Machine-learning estimates, not calculations

estimated HSE06 run on α-quartz SiO2 (P3221), I on the O sublattice in the first coordination shell of an interstitial N atom finished: binding energy for I_O(+1) + N_i(+1) → I_O–N_i(+2) = -0.37 eV
ML-estimated HSE06 run on hexagonal La2O3 (P-3m1), Be substituting for La adjacent to C at an interstitial site finished: binding energy (positive if they attract) (Be_La(-1) + C_i(+4) → Be_La–C_i(+3)) = 2.58 eV
ML-estimated HSE06 run on Si2N2O (Cmc21), I_N-S_N complex finished: binding energy (positive if they attract) (I_N(0) + S_N(+1) → I_N–S_N(+1)) = 0.32 eV
surrogate HSE06 run on beta-Ga2O3 (C2/m), nearest-neighbour pair of one Mg atom in place of a host Ga atom and substitutional Cd on the Ga site (remark: shallow levels aren't counted) finished: +1/0 level below the conduction band minimum = 3.62 eV
ML-HSE06 run on diamond cubic Si (Fd-3m), 1NN complex of the P-on-Si substitution with a single K interstitial finished: binding energy with the Fermi level at mid-gap = -0.44 eV
estimated HSE06 run on wurtzite AlN, complex of As at a N site and a Co interstitial finished: pair binding energy at total charge +2 = 0.51 eV
ML-predicted HSE06 run on bulk 2H-MoS2, W_Mo-Mn_i pair finished: defect-pair binding energy for W_Mo(0) + Mn_i(+2) → W_Mo–Mn_i(+2) = 0.02 eV
surrogate HSE06 run on 4H-SiC, interstitial hydrogen beside a germanium atom occupying a silicon site finished: binding energy of the +1 complex = 0.14 eV
surrogate HSE06 run on wurtzite BeO, +2 state of mobile interstitial Pt finished: kinetic barrier to long-range diffusion = 1.55 eV
ML-estimated HSE06 run on crystalline InGaZnO4, with Ga and Zn ordered in rows, Fe replacing an In atom paired with Zr substituting for Ga (remark: shallow levels aren't counted) finished: ε(+2/+1) − E_V = 0.1 eV
ML-estimated r2SCAN run on ZnSe, interstitial Be atom [+2], zinc-blende finished: rate-limiting migration barrier = 0.71 eV
ML-estimated HSE06 run on cubic BAs, O at an As site beside substitutional Cl on the As sublattice finished: binding energy (positive if they attract) (Fermi level at the conduction band's bottom) = 0.92 eV
estimated HSE06 run on zinc-blende InP, Cd at a site normally held by In and Si substituting for P side by side (remark: shallow levels aren't counted) finished: transition level above valence band (+2/0) = 0.07 eV
ML-estimated HSE06 run on quartz-type GeO2, Sn on Ge's site next to Te on O's site finished: pair binding energy at total charge +4 = 0.99 eV
ML-estimated r2SCAN run on bulk 2H-WS2, Ta_int^-1 finished: diffusion barrier = 1.56 eV
ML-predicted HSE06 run on wurtzite GaN, fluorine on the nitrogen site paired with an extra, interstitial manganese atom finished: binding energy (positive if they attract) (F_N(+2) + Mn_i(+2) → F_N–Mn_i(+4)) = -1.83 eV